Estimates, from a fitted model

Re: ML-estimated ionization energy IE of monoclinic In5Se7 (No. 12)
It's 6.5 electron volts.
Re: ML-estimated ionization energy IE of BaMgSF
It's 4.9 electron volts.
Re: ML-estimated ionization energy IE of CsTeCl3
It's 5.8 electron volts.